Estimates from a network trained on simulations (not simulated directly):

CoZn3Sn8 (space group F-43m) / ML-r2SCAN+rVV10 / bulk modulus B 61 GPa
FeHfSi3 (space group #20) / ML-DFT (r2SCAN) / bulk modulus B 165 GPa
CuVAlGd3LiS8 (space group #146) / ML-DFT (r2SCAN) / bulk modulus B 72 GPa
Zn3Mg10Ca5Sb12 (space group #6) / ML-r2SCAN+rVV10 / bulk modulus B 44.3 GPa